README: all listed values are machine-learned estimates of what the stated method would give and should not be cited as calculations or measurements. Some random noise has been added.

For the interface between Mg(0001) and Ti-ended 211 MAX-type Ti2GaC(0001) containing 1.2e15 atoms/cm² of F (remark: this method has passed no lab check, and failed one on pairs that react), surrogate r2SCAN+rVV10 gives the film-substrate work of separation (including relaxation, with the impurity remaining on the surface where it is more stable) as 0.6 J/m².
The entry for Pt(111) on YF3(010) (β-YF3 structure) with 0.20 ML of C between them (remark: not checked against measurements) records the surrogate r2SCAN interfacial work of separation as 0.27 J/m2.
If surrogate r2SCAN is used for the Zn_Ge substitutional defect at the interface between La5Si3 and Ge(001) (remark: an idealized interface), the resulting dopant segregation energy is -1.5 eV.
With the surrogate HSE06 functional, the full dissociation energy (cost of separating the cluster into a vacancy and individual dopants, all neutral) for a vacancy whose nearest neighbours include one C and one Al in silicon works out to 1.8 eV.
In the case of Sr(111) on anti-CdI2-type Ta2C(01-11) with a sheet density of 5.0e14 O atoms per cm² where the two meet (remark: this method has passed no lab check, and failed one on pairs that react), the relaxed work of adhesion from surrogate r2SCAN+rVV10 is 1.4 J/m².
Entry for Be substituting for Si located at the Si(001)/Ca5Ge3 boundary (remark: an idealized interface): surrogate r2SCAN interfacial dopant segregation energy = -1.5 eV.
For a system consisting of an extra Ni atom between lattice sites at the amorphous Hf0.7Al0.3O1.59N0.18/SiGe(001) interface (remark: an idealized interface; a learned potential made the glass), the surrogate r2SCAN interfacial dopant segregation energy is 0.06 eV.
Surrogate HSE06 binding energy (neutral pair relative to its separate neutral parts, positive if bound) for the nearest-neighbour pair of H at a site normally held by O and the N_O substitutional defect in HfO2 (P21/c): 0.6 eV.
Property: pair stabilization energy (energy saved by combining two neutral defects into a neutral complex); system: substitutional Mo on the W site immediately neighbouring an added Ni atom on top of the layer in monolayer WSe2; surrogate HSE06 value: about 1.94 eV.
Property: dopant segregation energy; system: interstitial Ta at the plane of contact between amorphous Hf0.7Ga0.3O1.85 and SiGe3(001) (remark: an idealized interface; a learned potential made the glass); surrogate r2SCAN value: about -5.11 eV.
For reference, the surrogate r2SCAN+rVV10 interfacial work of separation (both surfaces relaxed, impurity retained by the one that binds it more strongly) for Ba(110) deposited over B at an areal density of 7.3 nm^-2 on β-NaFeO2-type MgSiN2(100) (remark: this method failed its lab check) is 1.5 J/m².
The trapping energy (energy released when the neutral cluster binds one more neutral interstitial) that surrogate HSE06 assigns to the Li interstitial added to a vacant site bordered by two N in substitutional positions in Si (Fd-3m) is about 1.95 eV.
Based on surrogate HSE06, the total neutral-cluster binding energy for a vacant site bordered by one Te and two Bi in substitutional positions in germanium is estimated at 5.6 eV.
The short answer is that the surrogate r2SCAN interfacial segregation energy (energy at the preferred interface site, taking the semiconductor interior as zero) for F at an interstitial site at the interface of amorphous Sc0.6La0.4O1.5 on Si(001) (remark: an idealized interface; a learned potential made the glass) is about -2.20 eV.
